# Predictions of a model fitted to DFT for materials that may not exist

We ran ML-r2SCAN+rVV10 on monoclinic Rb2ThGeTe4 [No. 10] and found that its average electron effective mass is 0.7 m_0.
When Nb14Co7CuO44 [Pbcn] is calculated with ML-r2SCAN+U, the average electron effective mass is 7 m_0.
When the interface between V2B3 and SiGe(110) is calculated with ML-r2SCAN with HSE06 band edges (remark: this method failed a lab check), the Schottky barrier height for electrons is 0.7 eV.
We ran ML-HSE06 on CoGaO3 [Pna21] and found that its ΔH_f is -1.6 eV/atom.
When monolayer SnO in contact with graphite is calculated with ML-r2SCAN+rVV10, the work of adhesion W_adh for rigid separation is 0.2 J m⁻².
When a rhombohedral Tl3TaS2(11-20) slab [No. 160] is calculated with ML-r2SCAN, the workfunction is 3.5 eV.
We ran ML-r2SCAN with HSE06 band edges on the H_i defect in cubic Ba2GaNbO6 [No. 225] (remark: further charges may be stable) and found that its donor level (+1/0) above E_v is 4.0 eV.
When bilayer Bi2TeI2 is calculated with ML-r2SCAN+rVV10 (remark: this method failed a lab check), the work of separation W_sep is 0.23 J m⁻².
We ran ML-r2SCAN with HSE06 band edges on the interface between ScPd3 and O-terminated diamond(111) (remark: this method failed a lab check) and found that its Schottky barrier height for electrons is 4.1 eV.
When glassy Al0.45B0.39Si0.16O1.15N0.29 is calculated with ML-r2SCAN with HSE06's shift (remark: a learned potential made the glass; this method failed a lab check), the estimated Tauc gap energy E_T is 5.7 eV.
When Sm2Zr3Fe6PtO16 [P42/m] is calculated with ML-r2SCAN, the ΔH_f is -2.5 eV/atom.
When the interface between Y5Sn3 and Si(110) is calculated with ML-r2SCAN with HSE06 band edges (remark: this method failed a lab check), the Schottky barrier height for electrons is 0.3 eV.
We ran ML-HSE06 + spin-orbit coupling on the In0.5Ga0.5As0.8125P0.1875/In0.75Al0.25As heterojunction on GaSb(001) (remark: this method failed a lab check) and found that its conduction band offset ΔE_c (positive if lower in the first layer) is 0.1 eV.
We ran ML-r2SCAN on a trigonal ordered Ba0.75Ca0.25Zn2(11-20) slab [No. 156] and found that its workfunction is 2.8 eV.
When TiAl(101) on top of SiO2(0001) (quartz type) is calculated with ML-r2SCAN+rVV10 with HSE06 band edges, the Schottky barrier height for electrons is 2.3 eV.
When a dilute La solute in Ir [Fm-3m] is calculated with ML-r2SCAN, the dissolution energy from the elemental solute is 1.8 eV.
When AlNi on amorphous Al2O3 is calculated with ML-r2SCAN (remark: a learned potential made the glass), the work of adhesion W_ad for rigid separation is 1.6 J m⁻².
When Ti8NbMo2 [C2/m] is calculated with ML-r2SCAN, the ΔH_f is 0.0 eV/atom.
When orthorhombic La3GeSe2 [No. 70] is calculated with ML-r2SCAN+rVV10, the rigidity modulus is 40 GPa.
We ran ML-r2SCAN+rVV10 on RuAl(110) on top of C49-type HfSi2(101) (remark: this method failed a lab check) and found that its W_sep is 3.8 J m⁻².
We ran ML-r2SCAN+rVV10 on I41/a CaZnF4(112) on Fm-3m K2S(110) (remark: this method failed a lab check) and found that its W_sep is 0.9 J m⁻².
When C9H5Cl2NO [P2/c] is calculated with ML-r2SCAN+rVV10, the estimated band gap is 2.8 eV.
When monoclinic Zn5GaAl6 [No. 12] is calculated with ML-r2SCAN, the ΔH_f is 0.1 eV/atom.
When Zr on 3C-SiC(001) is calculated with ML-r2SCAN with HSE06 band edges (remark: this method failed a lab check), the Schottky barrier height for electrons is 0.3 eV.